Br6LaNp [P-6, No. 174] by ML-r2SCAN+rVV10 shifted to the HSE06 gap → predicted onset above band gap 0.106 eV
Ag4As6La3Zn2 [P31m, No. 157] by ML-r²SCAN → interband ε2 (1 eV) 6.0